{"formula": "Si", "sg": "Cmcm", "case": "N on Si's site", "xc": "ML-r2SCAN with HSE06 band edges", "remark": "further charges may be stable", "(+1/0) CTL above the VBM [eV]": 0.30}
{"formula": "ErSi/ZnO(101̄0) interface", "xc": "ML-r2SCAN with HSE06 band edges", "remark": "this method failed a lab check; 4f levels left out", "n-SBH [eV]": -0.31}
{"formula": "Co₂Si/Si(111) interface, with interfacial Al", "xc": "ML-DFT-r2SCAN", "interface energy [J m-2]": 0.24}
{"formula": "Ce2 Hf1 In2 K2 S9", "sg": "P1̄, triclinic", "xc": "ML-DFT-HSE06", "predicted energy band gap [eV]": 2.60}
{"formula": "Bi₂Se₃(0001)/InS(010) heterointerface, coincidence cell 2", "xc": "ML-r2SCAN+rVV10 with HSE06 band edges", "ΔE_v (Bi₂Se₃ relative to InS) [eV]": 0.90}
{"formula": "In1 Ni6 Sb1", "sg": "P4/mmm, tetragonal", "xc": "ML-DFT-r2SCAN", "ħω_p [eV]": 2.27}
{"formula": "film of Nb(110) on WC-terminated W₂C(110)", "xc": "ML-r2SCAN+rVV10", "remark": "this method failed a lab check", "work of separation [J m-2]": 4.95}
{"formula": "Zr2Si on ZnO(000-1)", "xc": "ML-DFT-r2SCAN", "interface energy [J m-2]": -4.21}
{"formula": "Co6 Ir3 Mo4 Ti3 W1", "sg": "P4/mmm, tetragonal", "xc": "ML-DFT-r2SCAN", "bulk modulus K [GPa]": 246}
{"formula": "Cu1 Ta5", "sg": "R32, rhombohedral", "xc": "ML-DFT-r2SCAN", "ħω_p [eV]": 3.98}
{"formula": "O3 Ra1 V1", "sg": "F4̄3m, cubic", "xc": "ML-r2SCAN+U", "average linear thermal expansivity at T = 300 K [×10⁻⁶ K⁻¹]": 12.2}
{"formula": "YNi3 on Si(110), with segregated Mg", "xc": "ML-DFT-r2SCAN", "interface energy [J m-2]": -0.37}
{"formula": "Tl2Ag2UTe4", "sg": "I41/a", "case": "(100) surface", "xc": "ML-r2SCAN+rVV10", "surface energy γ [J m-2]": 0.44}
{"formula": "Al5 K1 S8", "sg": "C2/m, monoclinic", "case": "K on the Al site", "xc": "ML-r2SCAN with HSE06 band edges", "remark": "further charges may be stable", "(0/-1) CTL above the VBM [eV]": 0.90}
{"formula": "Ca1 O3 Zn2", "sg": "Cmmm, orthorhombic", "xc": "ML-HSEsol", "predicted energy band gap [eV]": 3.08}
{"formula": "NbS₃ in bilayer form", "xc": "ML-r2SCAN+rVV10", "remark": "this method failed a lab check", "work of separation [J m-2]": 0.337}